Estimates, from a fitted model

# ML-estimated band gap energy [eV]; ML-estimated bulk modulus [GPa]; ML-estimated enthalpy of formation ΔH_f [eV/atom]; ML-estimated thermal expansion coefficient [ppm/K]; ML-estimated shear modulus [gigapascals]
rhombohedral NaInS1.56Se0.44 (space group R-3m) 2.83, 48, -1.06, 19.9, 27.7
Rh4InSbS9 0.90, 90, -0.56, 9.8, 40.9
Li2In2Ge0.9Si0.1S6 3.43, 34, -0.93, 10.5, 18.1
RbSnBr2Cl 2.44, 17, -1.40, 29.0, 8.0
cadmium potassium oxide (Cd0.95K0.05O) 2.60, 140, -1.34, 14.3, 44.8
LiIn(TeO4)2 3.48, 120, -1.47, 10.0, 62
Li2ZnSiO4 6.12, 100, -2.63, 11.4, 51
Sr2Ni0.98Mg0.02WO6 3.19, 150, -2.63, 10.6, 69
BiCr0.2Mn0.8O3 (space group C2/c) 1.30, 90, -1.70, 10.6, 47.2
Ca3BAsS3 2.30, 47, -1.58, 14.5, 29.0
aluminum tantalum selenide (AlTa4Se8) 0.19, 90, -0.95, 9.7, 40.0
MgSc2Se0.16S3.84 2.89, 79, -2.03, 8.1, 27.7
Ag2CdH4(SO5)2 4.41, 44, -1.20, 17.0, 14.6
LaMnAsRh2O4 1.31, 120, -1.92, 10.1, 52
gallium silver tin selenide (GaAgSnSe4) 1.57, 32, -0.49, 9.3, 17.2
KYSe2 3.27, 40, -2.02, 16.5, 24.9